Estimates, from a fitted model

ML-estimated average volume per atom [Å³ per atom]:
Ge₄V₂H₁₅S₂O₆ is 11.81
KLi₄PO₅ is 10.80
NaEuAlH₂OF₆ is 11.80
Mg₀.₅₅TiMn₀.₄₅O₃ is 10.55
CsCuInO₃ is 17.30
Cs₂NaMnCl₆ is 28.0
Cs₃PdF₇ is 20.7
Fe₇H₆MnS₈ is 14.41
Sb2Pb is 30.5
CdH4C5S2O3 is 12.64
PH11Te3LiO4 is 14.39
AgPtCl4 is 23.6
NdAl₂₀Cr₂ is 16.61
Cu₂NF is 12.09
Dy₂Te₇Hf₂O₂₈ is 13.09
SrBi2F12 is 15.31